| Compound | Space group | Functional | Result |
|---|---|---|---|
| CaPd3HgSn4 | P6/mmm | ML-r2SCAN meta-GGA | energy of cohesion 3.52 eV/atom |
| orthorhombic LaAg10Sb9Au3 | Cmcm, No. 63 | ML-r²SCAN+rVV10 | B/G ratio 3.63 |